# Estimates from a network trained on simulations for possibly hypothetical materials

Calculations on monoclinic Be2VSe4 (P2_1/m, No. 11) (at 300 K) with ML-r2SCAN+rVV10 yield a four phonon percent of heat carrying phonons scattering of 6.1.